Surrogate-model predictions

wurtzite GaN, Cu atom occupying a Ga site beside a C_Ga substitution | estimated HSE06 | binding energy (positive if they attract) (C_Ga(+1) + Cu_Ga(-2) → C_Ga–Cu_Ga(-1)): 1.32 eV